# Neural-network predictions for real and hypothetical materials (not calculations)

amorphous Si0.79Ti0.21O0.69N0.88 by ML-r2SCAN with HSE06's shift (remark: a learned potential made the glass; this method failed a lab check) -> predicted Tauc gap 3.44 eV